* ZrMoGa3 (space group Imma), (100) surface: ML-r²SCAN surface energy per unit area 1.62 J/m^2
* Cu1 P1 Se1 Th1(11-20) (space group P3m1): ML-r²SCAN+rVV10 surface energy per unit area 1.03 J/m^2